Hf4Tl2TeS2 in P2/m by ML-HSE06 -> estimated band gap 0.0 eV
AgBr in Fm-3m, No. 225 by ML-r2SCAN+rVV10 -> mean electron mass 0.22 electron masses
SiGe2BP5 in P1 by ML-HSE06+D3 -> estimated band gap 0.9 eV
Si0.59Y0.32Al0.09O1.07N0.48 glass by ML-r2SCAN (remark: a learned potential made the glass) -> estimated gap with tail states 3.6 eV